Calculated results with some random noise added

According to approximate HSE06, the 1NN complex of a single Mg atom replacing Al with H at an interstitial site in θ-Al2O3 has a +1/0 transition level relative to the CBM (downward) of 7.24 eV.
According to approximate HSE06, Fe on Ga's site next to Mg on Ga's site in β-Ga2O3 (C2/m) has a binding energy (positive if they attract) (Fe_Ga(0) + Mg_Ga(0) → Fe_Ga–Mg_Ga(0)) of 0.32 eV.